Surrogate-model predictions

We ran ML-estimated HSE06 on a complex of P on the Hf site and Ti at a Hf site in HfO2 (Pca21) (remark: shallow levels aren't counted) and found that its thermodynamic -2/-4 level above the valence band is 5.2 eV.
We ran ML-predicted HSE06 on the nearest-neighbour configuration of one S atom in place of a host C atom and the Co_i defect in 4H-SiC (P63mc) (remark: shallow levels aren't counted) and found that its transition level above valence band (+1/0) is 2.84 eV.